Machine-learning estimates, not calculations

Crystal	Symmetry	System	Method	Remark	Result
monoclinic HfO2	P21/c	Ba_Hf-Cr_i complex	estimated HSE06	shallow levels aren't counted	E(-1/-2) − E_VBM 4.27 eV
α-quartz SiO2	-	complex of substitutional carbon on the oxygen sublattice and rhenium in place of one silicon atom	ML-estimated HSE06	shallow levels aren't counted	transition level above valence band (+4/+2) 0.33 eV
4H-SiC	-	Co atom occupying a C site next to a N_Si substitution	estimated HSE06	shallow levels aren't counted	ε(-1/-2) referenced to the valence band edge 2.9 eV
monoclinic ZrO2	-	single Cl atom replacing O and one Li atom in an interstitial position side by side	ML-estimated HSE06	shallow levels aren't counted	position of the +4/+2 level above the VBM 0.42 eV
wurtzite GaN	-	complex of a Br_N substitution and sodium replacing a gallium atom	ML-estimated HSE06	shallow levels aren't counted	position of the +2/+1 level above the VBM 0.12 eV
wurtzite AlN	-	first-neighbour pair formed by one P atom in place of a host Al atom and the Ga_Al substitutional defect	ML-predicted HSE06	shallow levels aren't counted	+2/0 level relative to the VBM 3.88 eV
sapphire (Al2O3)	-	Na on Al's site next to interstitial Ni	ML-estimated HSE06	shallow levels aren't counted	transition level above valence band (+3/+2) 0.26 eV
beta-Si3N4	-	V_N-Li_i pair	estimated HSE06	shallow levels aren't counted	transition level for 0/-1 relative to the VBM 3.89 eV